compound & symmetry & functional & hole density of states mass [m_e] \\
\hline
CaSi(AsO₄)₂ & #12 & ML-r2SCAN & 3.30 \\
Cd₂Ni₂O₇ & #12 & ML-r²SCAN+U & 3.82 \\
InCeCl4 & C2/c & ML-r²SCAN+rVV10 & 19.6 \\
KAuI2Br & I4/mmm & ML-r²SCAN+rVV10 & 1.01 \\
AgSnYTe₃ & #11 & ML-r²SCAN+rVV10 & 1.08 \\
Ba2TaVS6 & P3 & ML-r²SCAN+rVV10 & 3.85 \\
NpS2I2 & C2/m & ML-r²SCAN+rVV10 & 8.0 \\
Ba2LaAlO5 & C2 & ML-r²SCAN+rVV10 & 6.2 \\
Ag₆Mo₂O₇BrF₃ & #156 & ML-r2SCAN & 4.9 \\
BaH2 & Pnma & ML-r2SCAN & 2.98 \\
LaScIn₂O₆ & #6 & ML-r2SCAN & 3.84 \\
SrFeAl₆Si₂O₁₂(BO₃)₂ & #26 & ML-r²SCAN+U & 22.4 \\
CsNa₂BN₂ & #139 & ML-r2SCAN & 5.2 \\
Eu₄Ta₂O₁₁ & #2 & ML-r2SCAN & 6.6 \\
HoAg(SO₄)₂ & #164 & ML-r2SCAN & 19.7 \\
HfH₅CN₁₁O₂ & #8 & ML-r²SCAN+rVV10 & 7.7 \\